ML-RPBE gives SnZnCuAgTe$_{4}$(110) surface [No. 82] an adsorption energy of H by RPBE of 0.34 eV.